Estimated by a model fitted to DFT

2H-tungsten disulfide, H(i)–Br(S)
functional: ML-estimated HSE06
E_bind (positive if bound) for E_F = E_v + E_g/2: 0.12 eV